# Output of a DFT surrogate (not first-principles results)

a-SiO2-GeO2-B2O3 (molar ratio 63.7:24.6:11.7) by ML-r²SCAN (remark: a learned potential made the glass) → static dielectric constant 4.1
a-Si0.54Al0.29Ca0.17O0.83N0.57 by ML-r²SCAN (remark: a learned potential made the glass) → static dielectric constant 9
a-Nb42S30Ge15Si13 by ML-r²SCAN (remark: a learned potential made the glass) → static dielectric constant 18
a-Zn46Se34Si20 by ML-r²SCAN (remark: a learned potential made the glass) → static dielectric constant 13